Output of a DFT surrogate (not calculations):

[ML-r2SCAN] LiAgMg4Al2O8 [P21/c], (10-1) surface: surface energy = 1.09 J/m²
[ML-r2SCAN+rVV10] a-Si0.63B0.19Pb0.18O1.73 (remark: a learned potential made the glass): formation energy = -2.67 eV/atom
[ML-r2SCAN+rVV10] Pb6LaO7Cl [C2/m]: hole mass = 2.25 m_e
[ML-HSE06] Ca3Zn3Te2O12 [Ia-3d], F on O's site (remark: further charges may be stable): transition level above valence band (+1/0) = 3.59 eV
[ML-r2SCAN with HSE06's shift] amorphous Si87Al13 oxide (remark: a learned potential made the glass; this method failed a lab check): estimated Tauc gap = 7.31 eV
[ML-r2SCAN+U] tetragonal NiCu2ZnV8O24 [I-42d]: hole mass = 14.5 m_e
[ML-r2SCAN+rVV10] Mg2HSeCl [P3m1] (remark: without LO-TO splitting): highest zone-center phonon frequency = 1217 cm⁻¹
[ML-r2SCAN+rVV10] triclinic Cu4ZrNaCs4Se8 [P-1]: formation energy = -0.99 eV per atom
[ML-r2SCAN] a-Ge0.6Sb0.05Te0.25Se0.1 (remark: a learned potential made the glass): static dielectric constant = 27.2
[ML-r2SCAN+rVV10 with HSE06 band edges] Fe(110) on HfO2(100) (polar orthorhombic hafnia structure): electron barrier = 1.93 eV
[ML-r2SCAN with HSE06 band edges] Ba3W2O9 [R-3c], S on O's site, in the growth that favours it most (remark: further charges may be stable): formation energy with Fermi level in mid gap = 1.64 eV
[ML-HSEsol] tetragonal Be4CdTe5 [I-4] (remark: without LO-TO splitting): highest zone-center phonon frequency = 518 cm⁻¹